These calculated values have been blurred a little, so none is exact

A single Lu atom replacing Hf as a nearest neighbour of In substituting for Hf in monoclinic HfO2 was studied in approximate HSE06, where its binding energy when E_F lies at mid-gap equals 0.04 eV.
The P_N-V_N complex in wurtzite GaN was studied in approximate HSE06, where its energy released by the reaction P_N(0) + v_N(+1) → P_N–v_N(+1) equals 0.43 eV.
Within approximate HSE06, B occupying one Si site and O at an interstitial site on neighbouring sites in 4H-SiC (space group P63mc) (remark: B_Si–O_i can rearrange into a lower defect) is found to have a binding energy when E_F lies at the conduction band's bottom of -0.49 eV.